Output of a DFT surrogate for possibly hypothetical materials.

ML-DFT-r2SCAN run on Zn3Al2Se6 (F-43m) finished: conduction-band effective mass = 0.180 m_e
ML-r2SCAN+rVV10 run on KInZrCl₆ (P3₁21, no. 152) finished: conduction-band effective mass = 5.6 m_e